Machine-learning estimates, not calculations

| crystal | method | remark | work per unit area to separate the interface into two free surfaces [J m⁻²] |
|---|---|---|---|
| Nb(110)/SnTe(111) stack | estimated r2SCAN+rVV10 | this method failed a lab check: work of separation | 2.48 |